{"compound": "Ti2N on Ge(001)", "method": "ML-r²SCAN with HSE06 band edges", "remark": "this method failed a lab check", "ΦBn [eV]": 0.54}
{"compound": "interface between CuTe and Si(001)", "method": "ML-r²SCAN with HSE06 band edges", "remark": "this method failed a lab check", "ΦBn [eV]": 0.37}
{"compound": "TiZn3 on AlAs(001)", "method": "ML-r²SCAN with HSE06 band edges", "remark": "this method failed a lab check", "ΦBn [eV]": 0.80}
{"compound": "interface between PtGe and 6H-SiC(0001)", "method": "ML-r²SCAN with HSE06 band edges", "remark": "this method failed a lab check", "ΦBn [eV]": 1.55}
{"compound": "interface between TaNi2Ga and Si(001)", "method": "ML-r²SCAN with HSE06 band edges", "remark": "this method failed a lab check", "ΦBn [eV]": 0.47}
{"compound": "interface between Be5Au and Ge(110)", "method": "ML-r²SCAN with HSE06 band edges", "remark": "this method failed a lab check", "ΦBn [eV]": 0.60}
{"compound": "interface between Mo3Os and 3C-SiC(001)", "method": "ML-r²SCAN with HSE06 band edges", "remark": "this method failed a lab check", "ΦBn [eV]": 0.54}
{"compound": "interface between Ti3SiC2 and β-Ga2O3(100)", "method": "ML-r²SCAN with HSE06 band edges", "remark": "this method failed a lab check", "ΦBn [eV]": -0.01}
{"compound": "LaB6 on β-Ga2O3(001)", "method": "ML-r²SCAN with HSE06 band edges", "remark": "this method failed a lab check", "ΦBn [eV]": 0.01}
{"compound": "interface between Sc5Si3 and InP(110)", "method": "ML-r²SCAN with HSE06 band edges", "remark": "this method failed a lab check", "ΦBn [eV]": 0.21}
{"compound": "ZrB2 on 6H-SiC(000-1)", "method": "ML-r²SCAN with HSE06 band edges", "remark": "this method failed a lab check", "ΦBn [eV]": 0.23}
{"compound": "GdSi on Ge(001)", "method": "ML-r²SCAN with HSE06 band edges", "remark": "this method failed a lab check; 4f levels left out", "ΦBn [eV]": 0.34}
{"compound": "interface between YS and Ga2AsSb(001)", "method": "ML-r²SCAN with HSE06 band edges", "remark": "this method failed a lab check", "ΦBn [eV]": 0.23}
{"compound": "interface between IrGe and BeTe(001)", "method": "ML-r²SCAN with HSE06 band edges", "remark": "this method failed a lab check", "ΦBn [eV]": 1.89}
{"compound": "PtZn on InGaAs2(001)", "method": "ML-r²SCAN with HSE06 band edges", "remark": "this method failed a lab check", "ΦBn [eV]": -0.05}
{"compound": "interface between TiRh3 and CdZnTe2(001)", "method": "ML-r²SCAN with HSE06 band edges", "remark": "this method failed a lab check", "ΦBn [eV]": 0.86}
{"compound": "interface between ZrRu and Cd2SeTe(001)", "method": "ML-r²SCAN with HSE06 band edges", "remark": "this method failed a lab check", "ΦBn [eV]": -0.05}
{"compound": "interface between Ta5B6 and SiGe(110)", "method": "ML-r²SCAN with HSE06 band edges", "remark": "this method failed a lab check", "ΦBn [eV]": 0.65}
{"compound": "interface between Sc5Si3 and InGaP2(001)", "method": "ML-r²SCAN with HSE06 band edges", "remark": "this method failed a lab check", "ΦBn [eV]": 0.64}
{"compound": "VN on diamond(110)", "method": "ML-r²SCAN with HSE06 band edges", "remark": "this method failed a lab check", "ΦBn [eV]": 4.31}
{"compound": "interface between NbH2 and SiGe(001)", "method": "ML-r²SCAN with HSE06 band edges", "remark": "this method failed a lab check", "ΦBn [eV]": 0.61}
{"compound": "ScPd on c-BN(001)", "method": "ML-r²SCAN with HSE06 band edges", "remark": "this method failed a lab check", "ΦBn [eV]": 3.26}
{"compound": "interface between Ru and ZnO(0001)", "method": "ML-r²SCAN with HSE06 band edges", "remark": "this method failed a lab check", "ΦBn [eV]": 0.81}
{"compound": "interface between ZrRu and AlN(0001)", "method": "ML-r²SCAN with HSE06 band edges", "remark": "this method failed a lab check", "ΦBn [eV]": 2.52}
{"compound": "interface between YGe and 6H-SiC(000-1)", "method": "ML-r²SCAN with HSE06 band edges", "remark": "this method failed a lab check", "ΦBn [eV]": 2.03}
{"compound": "interface between NbRh and GaN(10-10)", "method": "ML-r²SCAN with HSE06 band edges", "remark": "this method failed a lab check", "ΦBn [eV]": 0.80}
{"compound": "interface between CaAl2 and α-Ga2O3(0001)", "method": "ML-r²SCAN with HSE06 band edges", "remark": "this method failed a lab check", "ΦBn [eV]": -0.08}
{"compound": "interface between LaSe and β-Ga2O3(001)", "method": "ML-r²SCAN with HSE06 band edges", "remark": "this method failed a lab check", "ΦBn [eV]": -0.01}
{"compound": "interface between ErGa2 and ZnS(001)", "method": "ML-r²SCAN with HSE06 band edges", "remark": "this method failed a lab check; 4f levels left out", "ΦBn [eV]": 0.88}
{"compound": "interface between C49-TiSi2 and ZnO(0001)", "method": "ML-r²SCAN with HSE06 band edges", "remark": "this method failed a lab check", "ΦBn [eV]": -0.78}
{"compound": "interface between Zr2Ag and Si(111)", "method": "ML-r²SCAN with HSE06 band edges", "remark": "this method failed a lab check", "ΦBn [eV]": 0.27}
{"compound": "interface between Ni4B3 and O-terminated diamond(001)", "method": "ML-r²SCAN with HSE06 band edges", "remark": "this method failed a lab check", "ΦBn [eV]": 2.99}